monoclinic RaCoCr₂O₈ (C2/m, #12) was studied in ML-r²SCAN+U, where its gap slope with pressure equals -33 meV/GPa.